YGa6 (P63/mmc) by ML-r²SCAN -> bare plasma frequency ω_pl 5.28 eV
largely disordered Zr₃Ti/amorphous hafnium oxide gate stack by ML-r²SCAN (remark: a learned potential made the glass; this method failed a lab check) -> effective work function 3.57 eV